{"formula": "monoclinic InGa₃N₄", "sg": "Cm, monoclinic", "case": "Mn at the Ga position (Mn_Ga)", "xc": "ML-r²SCAN, against HSE06's band edges", "deepest defect transition level, from the nearer of the VBM and CBM [eV]": 0.84}
{"formula": "tetragonal RaSnP₂", "sg": "P4₁2₁2, tetragonal", "case": "Cu at the Sn position (Cu_Sn)", "xc": "ML-r²SCAN, against HSE06's band edges", "deepest defect transition level, from the nearer of the VBM and CBM [eV]": 0.72}
{"formula": "tetragonal Al₄C₂SeS", "sg": "I4̄, tetragonal", "case": "Zn at the Al position (Zn_Al)", "xc": "ML-r²SCAN, against HSE06's band edges", "deepest defect transition level, from the nearer of the VBM and CBM [eV]": 0.84}
{"formula": "orthorhombic BaYCuSe₃", "sg": "Pnma, orthorhombic", "case": "interstitial Au (Auᵢ)", "xc": "ML-r²SCAN, against HSE06's band edges", "deepest defect transition level, from the nearer of the VBM and CBM [eV]": 0.368}
{"formula": "Ca2SeS", "sg": "Pmc21", "case": "As on S's site", "xc": "ML-r²SCAN+rVV10, against HSE06's band edges", "deepest defect transition level, from the nearer of the VBM and CBM [eV]": 1.34}
{"formula": "monoclinic Ca₃Al₂P₄", "sg": "C2/c, monoclinic", "case": "interstitial Br (Brᵢ)", "xc": "ML-r²SCAN+rVV10, against HSE06's band edges", "deepest defect transition level, from the nearer of the VBM and CBM [eV]": 0.68}
{"formula": "orthorhombic K₃AlSb₂", "sg": "Ibam, orthorhombic", "case": "interstitial H (Hᵢ)", "xc": "ML-r²SCAN+rVV10, against HSE06's band edges", "deepest defect transition level, from the nearer of the VBM and CBM [eV]": 0.59}
{"formula": "triclinic CdSnPoP₂O₉", "sg": "P1, triclinic", "case": "Al at the Po position (Al_Po)", "xc": "ML-r²SCAN, against HSE06's band edges", "deepest defect transition level, from the nearer of the VBM and CBM [eV]": 1.42}